According to ML-HSE06 with spin–orbit coupling, In0.125Al0.625Ga0.25As/Zn0.4375Cd0.3125Mg0.25Se0.5625Te0.4375 on GaP(110) (remark: this method failed a lab check) has a valence band offset E_v(first layer) − E_v(second layer) of 0.07 eV.